Machine-learning estimates, not calculations

Lu(10-10) (P63/mmc)/RbAu(100) (Pm-3m) junction; ML-r2SCAN+rVV10 (remark: this method failed a lab check: work of separation); work per unit area to separate the interface into two free surfaces: 1.64 J/m^2
Zr(0001) on WB(112) (α-MoB structure); ML-r2SCAN+rVV10 (remark: this method has passed no lab check, and failed one on pairs that react); reversible work per unit area to separate the interface into two free surfaces: 4.57 J/m^2
Tl(10-10) (P63/mmc)/CaO(100) (Fm-3m) junction; ML-r2SCAN+rVV10 (remark: this method failed a lab check: work of separation); work per unit area to separate the interface into two free surfaces: 0.47 J/m^2
HfB2(11-20) (P6/mmm)/Sn(110) (I41/amd) junction; ML-r2SCAN+rVV10; work per unit area to separate the interface into two free surfaces: 2.35 J/m^2
P63/mmc AuSn(10-11) on P-62m Pd2Si(0001); ML-r2SCAN+rVV10; work per unit area to separate the interface into two free surfaces: 2.08 J/m^2
Fm-3m Al(110) on I-42d ZnSiAs2(110); ML-r2SCAN+rVV10 (remark: this method failed a lab check: work of separation); work per unit area to separate the interface into two free surfaces: 1.19 J/m^2
F-43m ZnSe(100) on P63/mmc WSe2(0001); ML-r2SCAN+rVV10; work per unit area to separate the interface into two free surfaces: 0.33 J/m^2
SrGa4(112) (I4/mmm)/MgF2(110) (P42/mnm) junction; ML-r2SCAN+rVV10 (remark: this method failed a lab check: work of separation); work per unit area to separate the interface into two free surfaces: 0.74 J/m^2
Cr2AlC(0001) (P63/mmc)/CaCd2As2(0001) (P-3m1) junction; ML-r2SCAN+rVV10 (remark: this method failed a lab check: work of separation); work per unit area to separate the interface into two free surfaces: 2.46 J/m^2
Fm-3m ThN(100) on Pm-3m TbZn(111); ML-r2SCAN+rVV10; work per unit area to separate the interface into two free surfaces: 2.15 J/m^2
P-6m2 WC(10-11) on P63mc ZnO(10-10); ML-r2SCAN+rVV10 (remark: this method failed a lab check: work of separation); work per unit area to separate the interface into two free surfaces: 2.47 J/m^2
Nb3Si2(100) (P4/mbm)/NbAs(103) (I41md) junction; ML-r2SCAN+rVV10; work per unit area to separate the interface into two free surfaces: 2.88 J/m^2
TiAl(101) on Nb2C(01−12) (anti-CdI2 structure); ML-r2SCAN+rVV10 (remark: this method has passed no lab check, and failed one on pairs that react); reversible work per unit area to separate the interface into two free surfaces: 3.31 J/m^2
Sb2Te(0001) (P-3m1)/ZrS(001) (P4/nmm) junction; ML-r2SCAN+rVV10; work per unit area to separate the interface into two free surfaces: 0.45 J/m^2
Fm-3m CoSi2(111) on P63/mmc Hf(10-10); ML-r2SCAN+rVV10; work per unit area to separate the interface into two free surfaces: 4.03 J/m^2
NiSi2(111) (Fm-3m)/NbTe2(20-1) (C2/m) junction; ML-r2SCAN+rVV10; work per unit area to separate the interface into two free surfaces: 0.81 J/m^2
YbIn(111) (Pm-3m)/PrHg(111) (Pm-3m) junction; ML-r2SCAN+rVV10; work per unit area to separate the interface into two free surfaces: 2.49 J/m^2
Pm-3m TmTl(110) on I-42d CuBSe2(103); ML-r2SCAN+rVV10 (remark: this method failed a lab check: work of separation); work per unit area to separate the interface into two free surfaces: 1.66 J/m^2
Ru2Si(001) (Pnma)/La2O2Se(01-11) (P-3m1) junction; ML-r2SCAN+rVV10 (remark: this method failed a lab check: work of separation); work per unit area to separate the interface into two free surfaces: 1.23 J/m^2
Ca(110) (Fm-3m)/MgCu2(110) (Fd-3m) junction; ML-r2SCAN+rVV10; work per unit area to separate the interface into two free surfaces: 1.99 J/m^2
Y3Ge4(001) (Cmcm)/Ti2C(111) (Fd-3m) junction; ML-r2SCAN+rVV10; work per unit area to separate the interface into two free surfaces: 3.33 J/m^2
Mo2GaC(0001) (P63/mmc)/Nb2B3(010) (Cmcm) junction; ML-r2SCAN+rVV10; work per unit area to separate the interface into two free surfaces: 4.6 J/m^2
NbSb2(20-1) (C2/m)/Yb(100) (Fm-3m) junction; ML-r2SCAN+rVV10; work per unit area to separate the interface into two free surfaces: 2.23 J/m^2
NbIr(100) (P4/mmm)/V3Sb(110) (Pm-3n) junction; ML-r2SCAN+rVV10; work per unit area to separate the interface into two free surfaces: 6.49 J/m^2
InBi(001) (P4/nmm)/Si(111) (Fd-3m) junction; ML-r2SCAN+rVV10 (remark: this method failed a lab check: work of separation); work per unit area to separate the interface into two free surfaces: 1.23 J/m^2
Pd2B(101) (Pnnm)/MoB2(01-12) (R-3m) junction; ML-r2SCAN+rVV10; work per unit area to separate the interface into two free surfaces: 3.4 J/m^2
LaAlO3(0001) (R-3c)/YFeO3(110) (Pnma) junction; ML-r2SCAN+rVV10; work per unit area to separate the interface into two free surfaces: 3.95 J/m^2
Nb2AlC(10-10) (P63/mmc)/BaZnOS(110) (Cmcm) junction; ML-r2SCAN+rVV10 (remark: this method failed a lab check: work of separation); work per unit area to separate the interface into two free surfaces: 1.88 J/m^2
Ta2Si(101) with a Ce(001) overlayer; ML-r2SCAN+rVV10 (remark: this method has passed no lab check, and failed one on pairs that react); reversible work per unit area to separate the interface into two free surfaces: 3.13 J/m^2
TbTe(100) (Fm-3m)/TmNiSb(100) (F-43m) junction; ML-r2SCAN+rVV10 (remark: this method failed a lab check: work of separation); work per unit area to separate the interface into two free surfaces: 1.7 J/m^2
F-43m GaP(111)B on F-43m GaAs(111)B; ML-r2SCAN+rVV10; work per unit area to separate the interface into two free surfaces: 1.92 J/m^2
Rh(111) (Fm-3m)/FePd(001) (P4/mmm) junction; ML-r2SCAN+rVV10; work per unit area to separate the interface into two free surfaces: 5.29 J/m^2